Surrogate-model predictions

| Crystal | Space group | Case | Theory | Migration barrier [eV] |
|---|---|---|---|---|
| silicon nitride (Si3N4) | P63/m, hexagonal | Sb_i diffusion, β-phase, charge state -1 | surrogate DFT-r2SCAN | 0.3 |
| HfO2 | P21/c | Fe migration by the interstitial mechanism, monoclinic, charge +3 | surrogate DFT-r2SCAN | 3.05 |
| SiC | P63mc | Hf migration by the vacancy mechanism, 4H, on Si's site, paired with a vacancy of Si, charge 0 | ML-DFT-r2SCAN | 4.72 |
| boron nitride (BN) | F-43m, cubic | Pd_i diffusion, zinc-blende, charge state +1 | ML-predicted DFT-r2SCAN | 1.32 |
| SnO | P4/nmm | Re migration by the interstitial mechanism, tetragonal, charge +1 | estimated DFT-r2SCAN | 1.28 |
| aluminum arsenide (AlAs) | F-43m, cubic | Mo_i diffusion, zinc-blende, charge state +1 | ML-estimated DFT-HSE06 | 1.56 |
| yttrium aluminum garnet (Y3Al5O12) | Ia-3d, cubic | Ge_i diffusion, garnet, charge state +2 | ML-predicted DFT-HSE06 | 0.98 |
| zirconium dioxide (ZrO2) | P42/nmc, tetragonal | Lu_i diffusion, tetragonal, charge state +3 | ML-predicted DFT-r2SCAN | 2.46 |